# Learned estimates of DFT results for materials that may not exist

We ran ML-r2SCAN+rVV10 on amorphous 69MgO–31ZrO2 (mol%) (remark: a learned potential made the glass) and found that its mass density (ρ) is 4.00 g/cm^3.
When amorphous 71.1SiO2–11.1Al2O3–8.9CaO–8.9GeO2 (mol%) is calculated with ML-r2SCAN+rVV10 (remark: a learned potential made the glass), the mass density (ρ) is 2.55 g/cm^3.
When amorphous Al72B19Ga9 is calculated with ML-DFT-r2SCAN (remark: a learned potential made the glass), the mass density (ρ) is 3.67 g/cm^3.
We ran ML-r2SCAN+rVV10 on amorphous Si0.84Ca0.16O1.227N0.409 (remark: a learned potential made the glass) and found that its mass density (ρ) is 2.62 g/cm^3.
When amorphous As57Mg27La10P6 oxide is calculated with ML-r2SCAN+rVV10 (remark: a learned potential made the glass), the mass density (ρ) is 4.24 g/cm^3.
We ran ML-r2SCAN+rVV10 on amorphous Ge20Se52Te28 (remark: a learned potential made the glass) and found that its mass density (ρ) is 4.65 g/cm^3.
When amorphous Al66Ti30Mo4 oxide is calculated with ML-r2SCAN+rVV10 (remark: a learned potential made the glass), the mass density (ρ) is 3.58 g/cm^3.
We ran ML-r2SCAN+rVV10 on amorphous 34.7P2O5–26.6La2O3–38.7HfO2 (mol%) (remark: a learned potential made the glass) and found that its mass density (ρ) is 5.33 g/cm^3.
We ran ML-DFT-r2SCAN on amorphous Co47Al38Fe15 (remark: a learned potential made the glass) and found that its mass density (ρ) is 6.30 g/cm^3.
We ran ML-DFT-r2SCAN on amorphous Y28Ge49Ti23 (remark: a learned potential made the glass) and found that its mass density (ρ) is 5.51 g/cm^3.
When amorphous 95.4ZrO2–3GeO2–1.5Ta2O5 (mol%) is calculated with ML-r2SCAN+rVV10 (remark: a learned potential made the glass), the mass density (ρ) is 5.60 g/cm^3.
We ran ML-r2SCAN+rVV10 on amorphous Te52Zr32Ge16 oxide (remark: a learned potential made the glass) and found that its mass density (ρ) is 5.14 g/cm^3.
We ran ML-r2SCAN+rVV10 on amorphous Zr62Hf21Si17 oxide (remark: a learned potential made the glass) and found that its mass density (ρ) is 5.81 g/cm^3.
When amorphous Ni59B10Ti31 is calculated with ML-DFT-r2SCAN (remark: a learned potential made the glass), the mass density (ρ) is 7.13 g/cm^3.
When amorphous As39Al28Se33 is calculated with ML-r2SCAN+rVV10 (remark: a learned potential made the glass), the mass density (ρ) is 4.19 g/cm^3.
We ran ML-r2SCAN+rVV10 on amorphous In29Se32Te39 (remark: a learned potential made the glass) and found that its mass density (ρ) is 5.58 g/cm^3.